# Machine-learning estimates for real and hypothetical materials (not calculations)

Ga(010) in contact with LiGaO₂(010); ML-r2SCAN+rVV10 (remark: this method failed a lab check); interfacial cleavage energy 1.27 J m-2